amorphous 60In2O3·13.9Al2O3·26.1ZnO | ML-r2SCAN+rVV10 (remark: a learned potential made the glass) | formation energy relative to the pure elements: -1.98 eV/atom
a-Co29Hf8Ge63 | ML-r2SCAN (remark: a learned potential made the glass) | ρ: 8.04 g cm⁻³
K1 N12 Si6 Ta1 W2 (No. 193), temperature: 300 | ML-r2SCAN | lattice contribution to the thermal conductivity at 300 K (directional average, single isotope per element, r2SCAN + BTE): 67 W/mK
Ag1 Al1 S4 Sn1 (No. 2) | ML-r2SCAN and PBEsol+U | high-frequency dielectric constant: 6.21
BaMn2As2 (barium manganese arsenide) (No. 139), V_{As} | ML-HSE06 (remark: further charges may be stable) | transition level ε(0/-) measured from the VBM: 1.18 eV
In4 Li5 Sn1 (No. 123) | ML-r2SCAN | bulk modulus B: 37.5 GPa
SrAu2ZnGa (P4/nmm) | ML-r2SCAN | intraband plasma frequency: 5.09 eV
a-Ga25Sb39Te33S3 | ML-r2SCAN+D3 (remark: a learned potential made the glass) | energy of formation (E_form): -0.14 eV/atom